Please note that all values here are machine-learned estimates of the indicated method's results, not actual calculations or measurements. Some random noise has been added.

Q: What is the ML-estimated hybrid DFT (HSE06) E_bind (neutral defects, positive if bound) for substitutional Ru on the Al site adjacent to an interstitial Zr atom in wurtzite aluminium nitride? A: 4.1 eV.
With exchange and correlation described by ML-estimated hybrid DFT (HSE06), the pair binding energy (energy released on pairing) for neutral defects for Ni on La's site next to interstitial vanadium in hexagonal La2O3 (P-3m1) is 4.00 eV.
Evaluating the Eb (neutral defects, isolated defects minus complex) for a Ge–Se defect pair (Ge_{Zr}–Se_{O}) in zircon (ZrSiO4) with ML-estimated hybrid DFT (HSE06) gives 1.3 eV.
In this work, the E_b (neutral defects, positive if bound) for the complex formed by a vacancy on the oxygen sublattice and bromine substituting for oxygen in ZnO at the ML-estimated hybrid DFT (HSE06) level is 0.3 eV.
For interstitial Mo next to interstitial Pt in wurtzite AlN (P63mc), the ML-estimated hybrid DFT (HSE06) pair binding energy (neutral pair from neutral constituents, positive if bound) is 3.2 eV.
If you need the E_bind for neutral defects (isolated defects minus complex) for the Mn-Ta pair (Mn(La)–Taᵢ) in rhombohedral LAO, ML-estimated hybrid DFT (HSE06) gives about 7.8 eV.
We report the ML-estimated hybrid DFT (HSE06) binding energy (separated minus paired, all defects neutral) for the first-neighbour pair formed by B substituting for Mo and an extra Cr atom on the monolayer in ML MoSe2 as 3.9 eV.
The entry for a Mg_In-Ta_In pair in zinc-blende indium phosphide records the ML-estimated hybrid DFT (HSE06) association energy (isolated defects minus complex) for neutral defects as 1.74 eV.
ML-estimated hybrid DFT (HSE06) puts the E_bind for neutral pair from neutral constituents (energy cost of separating the pair) for the complex formed by a substitutional N impurity at the Sb site and a substitutional Sn impurity at the Ga site in GaSb at 0.62 eV.
Based on ML-estimated hybrid DFT (HSE06), the Eb (positive = bound) for neutral defects for the sodium–hafnium complex (Na_i–Hf_i) in tetragonal tin monoxide is estimated at about 0.86 eV.
The binding energy E$_{b}$ for neutral pair from neutral constituents (positive means attraction) for an arsenic-on-oxygen substitution adjacent to the silver interstitial (As$_{O}$–Ag$_{i}$) in cassiterite (SnO$_{2}$), according to ML-estimated hybrid DFT (HSE06), is 1.9 eV.
The ML-estimated hybrid DFT (HSE06) pairing energy (energy cost of separating the pair) for neutral defects for a vacancy of B next to Zn on B's site in h-BN (P63/mmc) is about 3.3 eV.
